Predictions of a model fitted to DFT for real and hypothetical materials (not calculations).

compound & symmetry & case & functional & remark & ionization energy [eV] \\
\hline
NiZrO3 & R-3 & (10-14) slab, from the bulk band edges & ML-r2SCAN+U & - & 7.06 \\
HfSnO4 & P2/c & (001) surface, from the bulk band edges & ML-r2SCAN+U & - & 7.86 \\
K2NaTaS4 & Fddd & (151) slab, from the bulk band edges & ML-r2SCAN+rVV10 & - & 5.34 \\
InAl4P5 & Imm2 & (110) slab, from the bulk band edges & ML-r2SCAN & - & 5.80 \\
SrPtP2O7 & P21/c & (001) slab, from the bulk band edges & ML-r2SCAN+U & - & 6.47 \\
Ca3Ni2O4Cl2 & I4/mmm & (001) slab, from the bulk band edges & ML-r2SCAN & - & 5.88 \\
LiMgGaP2 & Fdd2 & (010) slab, from the bulk band edges & ML-HSE06 & - & 5.11 \\
BaAg2MgV2Se8 & P-3 & (0001) slab, from the bulk band edges & ML-HSE06 & - & 5.59 \\
copper metastannate & C2/m & (001) slab, from the bulk band edges & ML-r2SCAN & - & 6.77 \\
Nb2FeOsSb2 & R3m & (01-12) slab, from the bulk band edges & ML-r2SCAN & - & 4.31 \\
EuTl2O4Br & P4/mmm & (101) slab, from the bulk band edges & ML-r2SCAN & - & 5.94 \\
Nd3HgYS7 & P63 & (10-10) slab, from the bulk band edges & ML-r2SCAN & 4f levels left out & 5.78 \\